VHfBr6 [P-31m] by ML-r2SCAN+U+rVV10 → estimated energy gap 2.14 eV
GdNpRbO6 [C2] by ML-r2SCAN → me* 26.9 m₀
MgP2O6 [C2/c], S on O's site, in the growth that favours it most by ML-r2SCAN with HSE06 band edges (remark: further charges may be stable) → formation energy (EF = Eg/2) 0.74 eV
non-crystalline S-Si-Ga-Ag (28 at.% Si, 11 at.% Ga and 3 at.% Ag, balance S) by ML-r2SCAN+rVV10 (remark: a learned potential made the glass) → elastic modulus (E) 26.8 GPa